Machine-learning estimates, not calculations

fcc Rh(111) on top of cubic Cs₂TeBr₆(111) by surrogate r2SCAN+rVV10 (remark: this method failed a lab check: work of separation) -> interface separation energy 0.6 J m-2
P63/mmc MoS2(0001) on P63/mmc K3P(10-10) by surrogate r2SCAN+rVV10 -> interface separation energy 0.5 J m-2
pyrite-type PdAs₂(110) on top of orthorhombic VB(010) by surrogate r2SCAN+rVV10 -> interface separation energy 3.6 J m-2
hexagonal MoC(112̄0) on top of rhombohedral LaCuO₃(112̄0) by surrogate r2SCAN+rVV10 -> interface separation energy 3.9 J m-2